Estimates for ideal, clean interfaces

| formula | functional | remark | work of separation [J/m²] |
|---|---|---|---|
| MgRh₂O₄(100) [Fd-3m]/BaHCl(101) [P4/nmm] stack | estimated r2SCAN+rVV10 | - | 1.65 |
| Pb(100) [Fm-3m]/HfO₂(100) [P4₂/nmc] stack | estimated r2SCAN+rVV10 | this method failed a lab check: work of separation | 0.63 |